Machine-learning estimates, not calculations

Formula; Space group; System; Method; Remark; Result
wurtzite GaN; -; nearest-neighbour pair of one P atom in place of a host N atom and the Ta-on-Ga substitution; ML-estimated HSE06; shallow levels aren't counted; transition level for +2/+1 relative to the VBM 2.39 eV
c-boron nitride; -; defect pair of an interstitial Cl atom and an interstitial vanadium atom; estimated HSE06 hybrid DFT; shallow levels aren't counted; trap level Et − Ev (3+/2+) 1.47 eV
monoclinic HfO2; -; nearest-neighbour configuration of the Cu_i defect and the Na interstitial; surrogate HSE06; -; E_B (neutral) 1.43 eV
silicon; -; extra, interstitial Mn atom beside a Fe_i interstitial; estimated HSE06; -; energy released by the reaction Fe_i(+1) + Mn_i(+1) → Fe_i–Mn_i(+2) 0.24 eV
rutile SnO2; P42/mnm; nearest-neighbour pair of Mg on the Sn sublattice and a single Mg atom replacing Sn; ML-estimated HSE06; -; binding energy (positive if they attract) (Mg_Sn(-1) + Mg_Sn(-1) → Mg_Sn–Mg_Sn(-2)) 0.88 eV
Hf0.5Zr0.5O2 in hafnia's polar orthorhombic form, with Hf and Zr in alternate (001) planes; -; Ge on Zr's site next to Mn on Zr's site; surrogate HSE06; -; neutral complex dissociation energy 0.2 eV
CuAu-I ordered InGaAs2; P-4m2; complex of boron substituting for gallium and tellurium substituting for arsenic, an ordered alloy; surrogate HSE06; -; complex binding energy with E_F at mid-gap 0 eV
α-quartz GeO2; -; In on Ge's site next to interstitial Na; ML-HSE06; -; binding energy (Fermi level at mid-gap) 0.97 eV